Q: What does ML-DFT-r2SCAN give for the Ti-Co compound Ti4Co3 (C2/m, monoclinic)?
A: The lowest plasmon is 16 eV.

Task: estimate the ML-r2SCAN with HSE06 band edges result for the cesium vacancy (VCs) in ordered CsGaTe1.5S0.5 (C2, monoclinic) (remark: further charges may be stable).
Answer: transition level below conduction band (0/-1) 2.1 eV

Q: What does ML-DFT-r2SCAN give for the Pd-Pt-Ag-Ga compound PdPtAgGa (P4mm, tetragonal)?
A: The mean interband ε2 from 800 to 2500 nm is 20.

Task: estimate the ML-r2SCAN with HSE06 band edges result for S on P's site in CdP2 (I4122) (in the growth that favours it most) (remark: further charges may be stable).
Answer: formation energy with Fermi level at valence band top (charge -1) 3.5 eV

Q: What does ML-DFT-r2SCAN give for the Ce-Pd-Zn compound Ce2Pd3Zn5 (Ibam, orthorhombic)?
A: The mean sound speed is 1.8 km/s.

Task: estimate the ML-r2SCAN+U result for Ca2Pr3Fe7B4O23 (Pnma, orthorhombic) (remark: 4f moments left out).
Answer: lead of parallel spins over the best other order -148 meV per magnetic atom

Q: What does ML-r2SCAN shifted to the HSE06 gap give for KAlC4O8 (Cmcm, orthorhombic)?
A: The birefringence at 589 nm is 0.22.

Task: estimate the ML-r2SCAN+rVV10 result for MnHf2N4 (manganese hafnium nitride) (Cmcm, orthorhombic).
Answer: volume 11 Å³ per atom